According to ML-r2SCAN+rVV10, v_Ba× in Ba2Po3 (I4_1md, tetragonal) (Ba-rich) has a defect formation enthalpy ΔHf of 5.35 eV.

At the ML-r2SCAN+rVV10 level, amorphous B47Hf33Na20 oxide (remark: a learned potential made the glass) shows a ΔE_form of -2.99 eV per atom.

According to ML-DFT (r2SCAN), TlAc2PuO8 (P2/m) (at 300 K) has a lattice thermal conductivity κ_pure of isotopically pure material of 4.2 W/(m·K).

According to ML-DFT (r2SCAN), amorphous boron-phosphorus (26 at.% B and 74 at.% P) (remark: a learned potential made the glass; the modulus is about 15% above a fully relaxed glass's) has a tensile modulus of 74 GPa.